{"compound": "Ba2Au2As", "space_group": "C2/m", "method": "ML-r²SCAN", "lowest plasma frequency [eV]": 1.09}
{"compound": "Mg3Sc3Ni16Ag2", "space_group": "P-3", "method": "ML-r²SCAN", "lowest plasma frequency [eV]": 2.71}
{"compound": "Sr4Pt3Ge", "space_group": "Pmm2", "method": "ML-r²SCAN", "lowest plasma frequency [eV]": 1.31}
{"compound": "LaAu10Zn2", "space_group": "Fmmm", "method": "ML-r²SCAN", "lowest plasma frequency [eV]": 4.08}
{"compound": "Al2MnCu", "space_group": "P4/mmm", "method": "ML-r²SCAN", "lowest plasma frequency [eV]": 5.10}
{"compound": "Ti3NbIn2", "space_group": "P4/mmm", "method": "ML-r²SCAN", "lowest plasma frequency [eV]": 1.26}
{"compound": "Ta11CrGe24", "space_group": "C222", "method": "ML-r²SCAN", "lowest plasma frequency [eV]": 2.22}
{"compound": "Sc2Mg3Bi", "space_group": "Pmm2", "method": "ML-r²SCAN", "lowest plasma frequency [eV]": 2.58}
{"compound": "VFeSn7Pt9", "space_group": "P4/mbm", "method": "ML-r²SCAN", "lowest plasma frequency [eV]": 2.46}
{"compound": "La2Al4ZrZn3", "space_group": "P-4m2", "method": "ML-r²SCAN", "lowest plasma frequency [eV]": 1.73}
{"compound": "Ge3ZrAl8", "space_group": "P3m1", "method": "ML-r²SCAN", "lowest plasma frequency [eV]": 3.90}
{"compound": "K3Pd8Hg", "space_group": "Cm", "method": "ML-r²SCAN", "lowest plasma frequency [eV]": 2.15}